Task: estimate the ML-r²SCAN result for Al2HfPt4Zr (space group P-6m2).
Answer: intraband plasma frequency 4.19 eV

Q: What does ML-r²SCAN give for Mg2O8Si3 (space group F222) (at 300 K)?
A: The isotope-pure lattice thermal conductivity (LTC) is 5.3 W/(m·K).